R-3m As(0001) on P-3m1 CaZn2As2(0001) | ML-r2SCAN+rVV10 with HSE06 band edges (remark: this method failed a lab check) | electron barrier 1.17 eV
GeS2 in P21/c | ML-r2SCAN and r2SCAN+rVV10 | static permittivity 6.47
Mo₂Ni₃S₁₁Se in C2/m, monoclinic | ML-r2SCAN+U | hole mass 2.16 m_e
LaSc3O6 in C2/m | ML-DFT-r2SCAN | shear modulus 64 GPa
MgS0.8125Se0.1875/Ge on GaAs(110) | ML-HSE06 + SOC (remark: this method failed a lab check) | hole barrier from the first layer into the second -2.49 eV
junction between MgₓZn₁₋ₓSe (x = 0.0625) and Ge₁₋ₓSnₓ (x = 0.09375) (substrate: GaAs(001)) | ML-HSE06 + SOC (remark: this method failed a lab check) | hole barrier from the first layer into the second -1.74 eV
amorphous Si24Se76 | an ML model of a learned potential | density 3.32 g/cm³
Pt(111) on a ScN(001) substrate | ML-r2SCAN+rVV10 with HSE06 band edges | electron barrier 0.15 eV
Ca₆CoIr₁₁Rh₁₀Si₁₂ in P2/m, monoclinic | ML-DFT-r2SCAN | plasma frequency 2.86 eV
BaMg₂P₂(0001) [P3̄m1] with a GeTe(110) [Fm3̄m] overlayer | ML-r2SCAN+rVV10 (remark: this method failed a lab check) | work of separation 0.66 J/m²
Au(001) on La2O3(0001) (A-type sesquioxide structure) | ML-r2SCAN+rVV10 with HSE06 band edges | electron barrier 3.03 eV
Ca2(O2)F2 in C2/m | ML-DFT-r2SCAN | static permittivity 7.3